Estimated by a model fitted to DFT

{"formula": "hexagonal La2O3", "case": "W–Cl complex (W_La–Cl_i)", "xc": "ML-hybrid DFT (HSE06)", "complex binding energy for W_La^2- + Cl_i^- -> (W_La-Cl_i)^3- (positive means attraction) [eV]": 0.76}
{"formula": "alpha-quartz SiO2", "sg": "#154", "case": "Al–Zn complex (Al_Si–Zn_Si)", "xc": "ML-predicted hybrid DFT (HSE06)", "complex binding energy for Al_Si^0 + Zn_Si^0 -> (Al_Si-Zn_Si)^0 (positive means attraction) [eV]": 1.19}
{"formula": "beta-Si3N4", "sg": "#176", "case": "Se–vacancy complex (Se_N–V_Si)", "xc": "ML-estimated hybrid DFT (HSE06)", "complex binding energy for Se_N^+ + V_Si^4- -> (Se_N-V_Si)^3- (positive means attraction) [eV]": 4.54}
{"formula": "2H-MoS2", "case": "As–Ti complex (As_Mo–Ti_Mo)", "xc": "surrogate hybrid DFT (HSE06)", "complex binding energy for As_Mo^0 + Ti_Mo^- -> (As_Mo-Ti_Mo)^- (positive means attraction) [eV]": 0.5}
{"formula": "anatase TiO2", "sg": "#141", "case": "F–Na complex (F_O–Na_i)", "xc": "surrogate hybrid DFT (HSE06)", "complex binding energy for Fermi level at the host's own trapped hole's level (positive means attraction) [eV]": -0.11}
{"formula": "monoclinic HfO2", "sg": "P21/c", "case": "Sn on Hf's site next to interstitial C", "xc": "estimated hybrid DFT (HSE06)", "complex binding energy for Sn_Hf^2- + C_i^2- -> (Sn_Hf-C_i)^4- (positive means attraction) [eV]": -0.22}
{"formula": "Ga1 P1", "case": "Hf–Ti complex (Hf_Ga–Ti_Ga)", "xc": "estimated hybrid DFT (HSE06)", "complex binding energy for neutral defects (positive means attraction) [eV]": 0.85}
{"formula": "O1 Zn1", "case": "Cl–In complex (Cl_O–In_Zn)", "xc": "ML-hybrid DFT (HSE06)", "complex binding energy for Cl_O^+ + In_Zn^+ -> (Cl_O-In_Zn)^2+ (positive means attraction) [eV]": -0.79}